Estimates, from a fitted model

# ML-estimated thermal conductivity [W/(m K)]; ML-estimated formation enthalpy [eV/at.]; ML-estimated volume per atom [Å³]
Ga₃Zn₂Li₃Se₆S₂: 3.01 -1.04 22.2
intermetallic YbMg₁.₈₈Mn₀.₁₂Bi₂: 2.34 -0.58 29.4
sodium vanadium arsenide (NaVAs): 4.80 -0.55 18.94
Li4SnTe4: 1.51 -0.80 28.5
sodium gallium sulfide (NaGaS₂): 3.50 -1.18 22.3
lithium yttrium scandium fluoride (LiY₀.₄₃Sc₀.₅₇F₄): 4.34 -3.98 11.53
Bi8O11F2: 1.07 -1.41 16.66
NiSbPd: 24.6 -0.38 15.63
Ti₂La₂Si₂O₁₁: 2.65 -3.45 12.24
Dy₂GeI₂: 1.28 -1.36 32.8
CdGe₃P₄: 4.90 -0.13 21.0
Mg₂Ge₀.₆₃Si₀.₃₇: 3.89 -0.33 21.5
barium strontium tin oxide (Ba₀.₁₈Sr₀.₈₂SnO₃): 3.24 -2.60 13.28
zinc magnesium selenide (Zn₀.₈Mg₀.₂Se): 4.39 -0.99 23.4
sodium cesium iodide (NaCsI₂): 0.63 -1.64 43.4
rubidium strontium magnesium fluoride (RbSrMgF₅): 1.56 -3.77 15.74
La₀.₅Cr₀.₅ClO₂: 2.12 -2.30 18.60
aluminum tin sulfide (AlSnS₃): 1.40 -0.88 22.4
Sn₂Li₃Sb₁₁Te₁₄Se₆: 0.56 -0.33 29.2
lithium yttrium lutetium fluoride (LiY₀.₁Lu₀.₉F₄): 4.04 -4.03 11.63
strontium silver tin selenide (SrAg₂SnSe₄): 0.494 -0.78 26.5
AlTeAs [Immm]: 3.44 -0.47 25.3
Ag₂NiBF₇: 0.91 -2.13 12.58
KPrW₂O₈: 2.54 -2.70 13.96
NaLaSn2O6 [R-3c]: 3.94 -2.49 12.86
Al1.98BeCr0.02O4: 28.6 -3.42 8.17
Ge₅Rh₄: 10.5 -0.49 15.40
Hf₂S₉Nb₂: 2.89 -1.38 21.4
yttrium nickel phosphide (YNiP): 15.2 -1.28 16.86
TeBr₃ [R3̄c]: 0.64 -0.42 33.9
aluminum indium phosphide (Al₀.₂₉In₀.₇₁P): 11.6 -0.47 23.8
Nd₂Ge₂O₇: 2.21 -2.90 13.26